Surrogate-model predictions

Task: estimate the ML-estimated r²SCAN+rVV10 result for cubic Ta3Al2C(110) deposited on 1:2 ordered perovskite Ba3MgNb2O9(11-20) (remark: this method failed a lab check: work of separation).
Answer: work of separation per unit area 2.2 J/m²

Task: estimate the ML-estimated r²SCAN+rVV10 result for cubic C(110) deposited on β-PbF2(111).
Answer: work of separation per unit area 0.7 J/m²